Machine-learning estimates, not calculations

| Crystal | Symmetry | Case | Method | Remark | Result |
|---|---|---|---|---|---|
| zinc-blende GaP | - | Sc on Ga's site next to interstitial Cr | ML-predicted HSE06 | shallow levels aren't counted | ε(+1/0) above the valence band maximum 1.37 eV |
| 4H-SiC | - | O on Si's site next to S on C's site | estimated HSE06 | shallow levels aren't counted | energy of the +1/0 transition above the valence band top 1.77 eV |
| wurtzite ZnO | - | complex of Cu at a Zn site and a Be interstitial | estimated HSE06 | shallow levels aren't counted | transition level above valence band (+2/+1) 1.31 eV |
| polar orthorhombic HfO2 | - | Ta on Hf's site next to Ti on Hf's site | ML-estimated HSE06 | shallow levels aren't counted | +1/0 charge-state transition energy above the VBM 3.56 eV |
| InGaZnO4 | P2/m | one Ca atom in place of a host Ga atom and substitutional Hf on the In site side by side, an ordered alloy | estimated HSE06 | shallow levels aren't counted | location of ε(+1/0) above the valence band edge 0.28 eV |
| α-Al2O3 | - | substitutional W on the Al sublattice beside substitutional Ga on the Al sublattice | surrogate HSE06 | shallow levels aren't counted | thermodynamic -2/-3 level above the valence band 7.67 eV |
| SiGe, ordered as zinc blende (the real alloy is random) | - | Ga in place of one Si atom next to a Fe interstitial | surrogate HSE06 | shallow levels aren't counted | ε(+1/0) referenced to the valence band edge 0.02 eV |
| cubic Sc2O3 | - | N substituting for O with Br at a site normally held by O as its nearest neighbour | ML-HSE06 | shallow levels aren't counted | transition level above valence band (+2/+1) 1.96 eV |